In0.0625Al0.4375Ga0.5As/In0.0625Ga0.9375As0.875P0.125 interface on a (001) GaAs substrate by ML-HSE06+SOC (remark: this method failed a lab check) -> conduction band offset ΔEc (positive if lower in In0.0625Al0.4375Ga0.5As) -0.3 eV
triclinic Ga7Cd8ScP8S8 (P1) by ML-r²SCAN -> high-frequency relative permittivity 7.4
SnCl4·3H2O (P21/c) by ML-r2SCAN+rVV10 -> estimated energy gap 3.8 eV
tetragonal ReGd2O5 (P4/n), O vacancy by ML-r2SCAN with HSE06 band edges (remark: further charges may be stable) -> donor level (+1/0) above Ev 1.6 eV